Surrogate-model predictions

At the ML-estimated HSE06 level, a single Cl atom replacing O in the first coordination shell of a single K interstitial in α-Al2O3 shows a binding energy of the pair in charge state +2 of -0.18 eV.
According to ML-HSE06, Cl on Ge's site next to S on Ge's site in Ge-I has a complex binding energy with E_F at the valence band's top of 1.62 eV.
At the ML-HSE06 level, As occupying one Ti site and a single Mg atom replacing Ti side by side in tetragonal SrTiO3 (space group I4/mcm) shows an energy gain upon As_Ti(-1) + Mg_Ti(-2) → As_Ti–Mg_Ti(-3) of -0.04 eV.
According to ML-estimated r2SCAN, the interstitial Be atom in the +2 charge state in YOF (space group R-3m) (rhombohedral) has a migration enthalpy of 0.88 eV.
According to ML-estimated HSE06, a Ge_C substitution next to an extra, interstitial fluorine atom in C (space group Fd-3m) (remark: shallow levels aren't counted) has a location of ε(0/-1) above the valence band edge of 0.68 eV.
At the surrogate HSE06 level, Sn replacing a Hf atom beside Fe replacing a Hf atom in monoclinic HfO2 shows a binding energy (positive if they attract) (Fermi level at mid-gap) of 0.01 eV.
According to ML-predicted HSE06, Co atom at an interstitial site, q = +1 in GaSb (zinc-blende) has a migration barrier of 0.51 eV.
At the ML-HSE06 level, the 1NN complex of Be at an interstitial site with an extra Si atom between lattice sites in c-Si shows a binding energy evaluated at mid-gap of 1.94 eV.